Surrogate-model predictions

With ML-predicted r2SCAN+rVV10, we obtain for a cubic Laves phase NdPt2(110)/hexagonal GaN(11-20) stack (remark: this method failed a lab check: work of separation) a work of separation per unit area of 2.29 J m⁻².

With ML-predicted r2SCAN+rVV10, we obtain for a C11b TaNi2(001)/orthorhombic SrSi6N8(100) stack (remark: this method failed a lab check: work of separation) a work of separation per unit area of 2.87 J m⁻².

Calculations on a hexagonal NbSi2(10-10)/tetragonal Ir3Si(101) stack with ML-predicted r2SCAN+rVV10 yield a work of separation per unit area of 4.26 J m⁻².

With ML-predicted r2SCAN+rVV10, we obtain for P21/m TaSe3(001) on P213 RuGe(100) (remark: this method failed a lab check: work of separation) a work of separation per unit area of 1.37 J m⁻².

Calculations on a tetragonal Ta4N5(001)/anti-Ruddlesden-Popper Na4OI2(001) stack with ML-predicted r2SCAN+rVV10 (remark: this method failed a lab check: work of separation) yield a work of separation per unit area of 0.53 J m⁻².

Calculations on AgMg(110) on ZrC(001) (rock salt structure) with ML-predicted r2SCAN+rVV10 (remark: this method has passed no lab check, and failed one on pairs that react) yield an interface separation energy of 1.57 J m⁻².

Calculations on an orthorhombic Si2N2O(110)/K2NiF4-type Ba2ZrS4(001) stack with ML-predicted r2SCAN+rVV10 yield a work of separation per unit area of 2.02 J m⁻².

Calculations on a cubic ZrO2(111)/tetragonal Ba3In2O6(001) stack with ML-predicted r2SCAN+rVV10 yield a work of separation per unit area of 0.9 J m⁻².

With ML-predicted r2SCAN+rVV10, we obtain for a hexagonal Sm(0001)/B2 PrCd(110) stack a work of separation per unit area of 2.01 J m⁻².

With ML-predicted r2SCAN+rVV10, we obtain for R-3m LaSb5O12(10-14) on F-43m TiCoSb(110) a work of separation per unit area of 2.43 J m⁻².

Calculations on an orthorhombic Pt2Ge3(001)/trigonal Pr2O2Se(0001) stack with ML-predicted r2SCAN+rVV10 (remark: this method failed a lab check: work of separation) yield a work of separation per unit area of 1.05 J m⁻².

With ML-predicted r2SCAN+rVV10, we obtain for C2/m TaSb2(10-1) on Im-3m Fe(110) a work of separation per unit area of 2.52 J m⁻².

Calculations on a Ru(0001) coating on GaN(10−10) with ML-predicted r2SCAN+rVV10 (remark: this method failed its lab check) yield an interface separation energy of 2.57 J m⁻².

With ML-predicted r2SCAN+rVV10, we obtain for a trigonal Tm2O2S(01-11)/cubic LiCl(100) stack a work of separation per unit area of 0.63 J m⁻².

Calculations on P4/mmm PdHg(101) on R-3 MgTiO3(10-14) with ML-predicted r2SCAN+rVV10 (remark: this method failed a lab check: work of separation) yield a work of separation per unit area of 0.67 J m⁻².

With ML-predicted r2SCAN+rVV10, we obtain for an orthorhombic Sr2Ge(100)/rhombohedral MgCN2(01-12) stack a work of separation per unit area of 0.69 J m⁻².

With ML-predicted r2SCAN+rVV10, we obtain for a Ce(001) coating on SrF2(111) (remark: this method failed a lab check: a work of adhesion's change between two substrates) an interface separation energy of 0.71 J m⁻².

Calculations on a K2NiF4-type Ba2ZrS4(001)/anti-Ruddlesden-Popper Na4OI2(001) stack with ML-predicted r2SCAN+rVV10 yield a work of separation per unit area of 0.22 J m⁻².

With ML-predicted r2SCAN+rVV10, we obtain for a cubic Li2Se(110)/trigonal SiO2(10-11) stack a work of separation per unit area of 1.57 J m⁻².

Calculations on a tetragonal FePt(001)/anti-K2NiF4-type Ca4P2O(001) stack with ML-predicted r2SCAN+rVV10 (remark: this method failed a lab check: work of separation) yield a work of separation per unit area of 1.75 J m⁻².

Calculations on a CsCl-type HoRh(111)/hexagonal MnTe(0001) stack with ML-predicted r2SCAN+rVV10 (remark: this method failed a lab check: work of separation) yield a work of separation per unit area of 1.94 J m⁻².

With ML-predicted r2SCAN+rVV10, we obtain for a cubic Nb3Pt(110)/cubic K2Se(110) stack (remark: this method failed a lab check: work of separation) a work of separation per unit area of 1.26 J m⁻².

Calculations on an α-Al(100)/trigonal Co2AlSi2(01-11) stack with ML-predicted r2SCAN+rVV10 yield a work of separation per unit area of 2.88 J m⁻².

Calculations on an orthorhombic PtSi(011)/tetragonal MnGa(001) stack with ML-predicted r2SCAN+rVV10 yield a work of separation per unit area of 3.13 J m⁻².